Estimates for ideal, clean interfaces

film of ThNi2(0001) on NiAs(10-11) | ML-estimated r2SCAN+rVV10 | work of separation: 3.41 J/m²
film of CuGaS2(110) on YAlO3(001) | ML-estimated r2SCAN+rVV10 | work of separation: 1.52 J/m²
film of SrMg2Sb2(0001) on TlBiTe2(0001) | ML-estimated r2SCAN+rVV10 | work of separation: 0.57 J/m²
film of ScS(100) on TaSb2(10-1) | ML-estimated r2SCAN+rVV10 | work of separation: 1.1 J/m²
film of TiRe(100) on Pb(100) | ML-estimated r2SCAN+rVV10 | work of separation: 2.69 J/m²
film of CaIn2P2(10-12) on LaCuOS(101) | ML-estimated r2SCAN+rVV10 | work of separation: 1.53 J/m²
I4/mmm ZrH2(112) on I4/mmm Gd2BiO2(001) | ML-estimated r2SCAN+rVV10 | work of separation: 1.65 J/m²
film of Nb(111) on bcc W(110) | ML-estimated r2SCAN+rVV10 | work of separation: 5.08 J/m²
Cu(001) on MgGa2O4(001) (spinel structure) | ML-estimated r2SCAN+rVV10 (remark: this method failed a lab check: a work of adhesion's change between two substrates) | work of separation: 0.95 J/m²
film of FeAl6(111) on Os(0001) | ML-estimated r2SCAN+rVV10 | work of separation: 4.45 J/m²
film of NbGe2(0001) on ZnPdF6(0001) | ML-estimated r2SCAN+rVV10 (remark: this method failed a lab check: work of separation) | work of separation: 3.29 J/m²
Rh(111) on a Ru-terminated RuSi(111) substrate | ML-estimated r2SCAN+rVV10 (remark: this method has passed no lab check, and failed one on pairs that react) | work of separation: 4.02 J/m²
film of YCu5(11-21) on RbTbSe2(0001) | ML-estimated r2SCAN+rVV10 (remark: this method failed a lab check: work of separation) | work of separation: 0.48 J/m²
film of YPt3(100) on VNi3(001) | ML-estimated r2SCAN+rVV10 | work of separation: 5.52 J/m²
film of BaMoO3(110) on Ca2SnO4(010) | ML-estimated r2SCAN+rVV10 (remark: this method failed a lab check: work of separation) | work of separation: 2.12 J/m²
P63/mmc C(0001) on P-3m1 ZrSe2(0001) | ML-estimated r2SCAN+rVV10 (remark: this method failed a lab check: work of separation) | work of separation: 0.34 J/m²
film of Mo(110) on Th(111) | ML-estimated r2SCAN+rVV10 | work of separation: 3.6 J/m²
film of Mg(0001) on Li2Te(111) | ML-estimated r2SCAN+rVV10 (remark: this method failed a lab check: work of separation) | work of separation: 0.37 J/m²
film of V3Sn(110) on ZrRh3(111) | ML-estimated r2SCAN+rVV10 | work of separation: 5.03 J/m²
Pm-3m YbIn(100) on P4/nmm BiOF(001) | ML-estimated r2SCAN+rVV10 (remark: this method failed a lab check: work of separation) | work of separation: 1.34 J/m²
film of Pd2Si(11-21) on InTe(110) | ML-estimated r2SCAN+rVV10 | work of separation: 1.27 J/m²
film of CoSn(0001) on Zr2Ni(110) | ML-estimated r2SCAN+rVV10 | work of separation: 4.72 J/m²
CuAu(101) on a HfC(110) substrate | ML-estimated r2SCAN+rVV10 (remark: this method has passed no lab check, and failed one on pairs that react) | work of separation: 3.64 J/m²
film of NdZn(110) on CoSn2(110) | ML-estimated r2SCAN+rVV10 | work of separation: 2.26 J/m²